* 1L HfS2/NbSe2: ML-r2SCAN+rVV10 with HSE06 band edges (remark: this method failed a lab check) n-type SBH 0.83 eV
* monolayer ZrS3 on Cd(0001): ML-r2SCAN+rVV10 with HSE06 band edges (remark: this method failed a lab check) n-type SBH 0.03 eV
* 1L WSSe (Se side down)/In (001): ML-r2SCAN+rVV10 with HSE06 band edges (remark: this method failed a lab check) n-type SBH 0.84 eV
* 1L MoSi2N4/HfSiS: ML-r2SCAN+rVV10 with HSE06 band edges (remark: this method failed a lab check) n-type SBH 1.18 eV
* 1L ZrS2/Td-WTe2: ML-r2SCAN+rVV10 with HSE06 band edges (remark: this method failed a lab check) n-type SBH 0.26 eV
* 1L WSi2N4/NiTe2: ML-r2SCAN+rVV10 with HSE06 band edges (remark: this method failed a lab check) n-type SBH 1.59 eV
* 1L h-BN/HfN (100): ML-r2SCAN+rVV10 with HSE06 band edges (remark: this method failed a lab check) n-type SBH 0.75 eV
* 1L ZrS2/As (0001): ML-r2SCAN+rVV10 with HSE06 band edges (remark: this method failed a lab check) n-type SBH 0.26 eV
* 1L SnS/HfN (100): ML-r2SCAN+rVV10 with HSE06 band edges (remark: this method failed a lab check) n-type SBH 0.52 eV
* 1L PtTe2/Ni (100): ML-r2SCAN+rVV10 with HSE06 band edges (remark: this method failed a lab check) n-type SBH 0.99 eV
* 1L antimonene/Cu (111): ML-r2SCAN+rVV10 with HSE06 band edges (remark: this method failed a lab check) n-type SBH 0.69 eV
* 1L BiOI/Rh (111): ML-r2SCAN+rVV10 with HSE06 band edges (remark: this method failed a lab check) n-type SBH -0.41 eV